1L MoSSe (S side down) on an Al(100) electrode by ML-r²SCAN+rVV10 with HSE06 band edges (remark: this method failed a lab check) → electron barrier 0.39 eV
Ca₀.₅Pb₀.₅SnO₃/BaZrO₃ heterojunction, (001) orientation, at the in-plane lattice constant of LaAl₀.₅Sc₀.₅O₃ by an ML model of a dielectric-dependent hybrid with spin–orbit coupling (remark: this method failed a lab check) → electron barrier from the first layer into the second 0.65 eV
AgPSe3 (P42/mnm), at 300 K by ML-DFT (r2SCAN) → isotopically pure lattice thermal conductivity 0.42 W/(m K)
CrB/Ge(100) interface by ML-r²SCAN with HSE06 band edges (remark: this method failed a lab check) → electron barrier 0.59 eV
LuSeF (R3̄m, No. 166) by ML-DFT (r2SCAN) (remark: without LO-TO splitting) → highest zone-center phonon 347 cm-1
MgPd2Si4O10(OH)F (P1) by ML-r²SCAN+U → bulk modulus 49.5 GPa
C₁₅H₁₂Sb₄O₄ (P1̄, No. 2) by ML-hybrid DFT (HSE06) → estimated band gap 3.04 eV
monolayer WSSe (Se side down) on TiS2 by ML-r²SCAN+rVV10 with HSE06 band edges (remark: this method failed a lab check) → electron barrier 2.02 eV